README: all listed values are machine-learned estimates of what the stated method would give and should not be cited as calculations or measurements. Some random noise has been added.

With exchange and correlation described by estimated r2SCAN, the segregation energy (dopant energy at the best interface site minus that inside the semiconductor) for a single Fe interstitial placed at the Ni3Ge-on-Si(111) interface (remark: an idealized interface) is -1.9 eV.
Estimated r2SCAN predicts the segregation energy per atom (most stable interface position minus a position inside the semiconductor) for one S atom in place of a host Si atom at the interface of BaGe6 on Si(100) (remark: an idealized interface) to be -3.6 eV.
The table lists the estimated r2SCAN segregation energy for Sn at a site normally held by Si at the boundary between Si(111) and a film of Ir (remark: an idealized interface) as -0.08 eV.
Modelling the C interstitial sitting between the a-La0.6Sc0.4O1.5 film and the SiGe(100) surface (remark: an idealized interface; a learned potential made the glass) with estimated r2SCAN, one finds that the interface segregation energy is -2.7 eV.
Applied to the Se-on-Si substitution located at the SiGe(110)/Ca boundary (remark: an idealized interface), estimated r2SCAN gives the dopant segregation energy as -3.00 eV.
The estimated r2SCAN functional places the best-site segregation energy for one Ru atom in an interstitial position located at the SiGe(100)/Ta2Si (CuAl2 type) boundary (remark: an idealized interface) at -2.2 eV.
For a single H interstitial at the plane of contact between ZrSi and Ge(110) (remark: an idealized interface), estimated r2SCAN gives the dopant segregation energy (positive if the dopant prefers the semiconductor interior to every interface site) as -1.6 eV.
Entry for an interstitial O atom at the interface of Ge(110) with an overlayer of Ru (remark: an idealized interface): estimated r2SCAN interfacial segregation energy = about -0.6 eV.
Estimated r2SCAN predicts the energy of segregation (dopant at the optimal interface site minus dopant in the semiconductor) for interstitial C at the interface of Si(110) with an overlayer of HfGa3 (remark: an idealized interface) to be -2.1 eV.
Going by estimated r2SCAN, the bulk-to-interface transfer energy (dopant energy at the best interface site minus that in the semiconductor) for Be substituting for Ge at the buried interface of PtSi (MnP type)-covered Ge(110) (remark: an idealized interface) should be -1.6 eV.
In estimated r2SCAN, the energy of segregation (dopant at the optimal interface site minus dopant in the semiconductor) associated with C on the Ge sublattice at the Ge(111) face beneath a layer of Hf5Ge3 (Mn5Si3 type) (remark: an idealized interface) is -2.51 eV.
The estimated r2SCAN number for the energy of segregation (dopant at the optimal interface site minus dopant in the semiconductor) of an extra Co atom between lattice sites at the interface that Si(110) forms with In (body-centred tetragonal) (remark: an idealized interface) is -1.5 eV.
The value we adopt for the estimated r2SCAN solute segregation energy (energy with the dopant at its preferred interface site less that with it in the semiconductor) of a single P atom replacing Si at the interface between VSi2 and SiGe(100) (remark: an idealized interface) is -1.12 eV.
The interfacial dopant segregation energy obtained with estimated r2SCAN for the Cr interstitial where AuGa meets SiGe(100) (remark: an idealized interface) is about -1.0 eV.
The estimated r2SCAN number for the energy of segregation (dopant at the optimal interface site minus dopant in the semiconductor) of interstitial Co at the buried interface of MoSi2-covered Ge(110) (remark: an idealized interface) is -2.16 eV.
Going by estimated r2SCAN, the bulk-to-interface segregation energy for a single Te atom replacing Si at the YIn3/Si(110) interface (remark: an idealized interface) should be about -2.92 eV.
Entry for the Ta_i defect at the buried interface of WSi2-covered Si(100) (remark: an idealized interface): estimated r2SCAN interfacial segregation energy (energy at the preferred interface site, taking the semiconductor interior as zero) = -2.5 eV.
This section concerns a substitutional Sn atom at the interface between Sr (fcc) and Si(110) (remark: an idealized interface), whose interface segregation energy (referenced to the dopant inside the semiconductor, negative if the best interface site attracts it) in estimated r2SCAN is -0.9 eV.
